Rough figures, taken from calculations and perturbed at random.

The average segregation energy per defect that approximate r²SCAN (Ansatz, on a learned potential's structure, mesh ang: 32) assigns to a Σ3 (110) twist boundary in copper with sulfur replacing the host atom at the large-volume site is about -0.44 eV.
With exchange and correlation described by approximate hybrid DFT (HSE06), the complex binding energy for neutral pair from neutral constituents (positive means attraction) for F on O's site next to Ti on Mg's site in MgO (Fm-3m) is about 0.12 eV.
The approximate DFT (r2SCAN) result for the E_seg (relative to bulk In0.25Ga0.75N) of the In0.25Ga0.75N/GaN(0001) heterojunction with an interfacial As_N defect (0.71×10¹⁴ per cm²) is -0.06 eV.
The approximate PBE0 trap level E_t − E_v (1−/0) for the complex formed by a Hf vacancy defect and a Sn-on-Hf substitution in monoclinic hafnium dioxide (remark: the host may rearrange around Sn_Hf–v_Hf(0); the host may rearrange around Sn_Hf–v_Hf(-1); Sn_Hf–v_Hf can rearrange into a lower defect) is 1.4 eV.
For the migration barrier ΔE_m in all three dimensions (upper limit) for vacancy-mediated W diffusion on the Ni sublattice in orthorhombic nickel monosilicide (NiSi) (#62, orthorhombic), the approximate DFT (r2SCAN) value is about 2.70 eV.
